Compound & Functional & Remark & Work of separation [J m⁻²] \\
\hline
CrAg$_{2}$Se$_{4}$ in bilayer form & ML-r2SCAN+rVV10 & this method failed a lab check & 0.347 \\
bilayer V2Te2O7F2 & ML-r2SCAN+rVV10 & this method failed a lab check & 0.795 \\